compound, space group, functional, A^U
C14H14Cl2N2OZn, P-1, ML-r2SCAN+rVV10, 4.5
Ba3NiIrPoO9, P-1, ML-r2SCAN+U, 0.68
Cs3MoO3F3, R3, ML-r2SCAN, 0.47
Ba3MgTe2O9, P-3m1, ML-r2SCAN, 0.137
RbNa2BO3, Pmmn, ML-r2SCAN+U, 1.70
SrPdAsO6, P312, ML-r2SCAN, 1.03
Sr2PtAuP2, P-6m2, ML-r2SCAN, 0.34
Ru3Co4Cu, P4/mmm, ML-r2SCAN, 1.14
CaDy2SnO6, R3, ML-r2SCAN, 0.31
Hf3ScSbPd10, I4/mmm, ML-r2SCAN, 0.65
CaIr4Sb12, Imm2, ML-r2SCAN, 0.45
Ca4Mn3In4Fe, Amm2, ML-r2SCAN+rVV10, 0.40
SrPd4In2Sn4, I-42m, ML-r2SCAN, 0.51
Sc5Sn3P, P6_3/mcm, ML-r2SCAN, 0.082
Zr2Ta4C3P3, C2/c, ML-r2SCAN, 0.29
Gd9CrPd3Se7S6, Immm, ML-r2SCAN, 0.55
V5Cr, Cmmm, ML-r2SCAN, 2.17
La8Sc, I4/mmm, ML-r2SCAN, 1.38
PrRu4Ga12, Im-3, ML-r2SCAN, 0.192
Sr2O3, C2/c, ML-r2SCAN+rVV10, 0.46
ScSn6Te8, P63/mcm, ML-r2SCAN+rVV10, 0.97
Ca2NbGeS6, I4/m, ML-r2SCAN+U, 0.55
NiCuGaZn, F-43m, ML-r2SCAN, 8.6
La6Si2Te, P2_1/c, ML-r2SCAN, 0.57
Ca4RhBi, C2/c, ML-r2SCAN, 2.47
CrH16C8O2Br2, P-1, ML-r2SCAN+rVV10, 1.61
RhSnIrO6, P42nm, ML-r2SCAN, 1.99
Ba3GaF9, Pnma, ML-r2SCAN, 0.31
Mn6Ru7Ga16, Imma, ML-r2SCAN, 0.56
Ta3Fe9Ga4, Pm-3m, ML-r2SCAN, 0.87
NaSr3W2S4O18, P4mm, ML-r2SCAN, 0.88
Hf14ScMn2Zn6Pd6, Immm, ML-r2SCAN, 0.41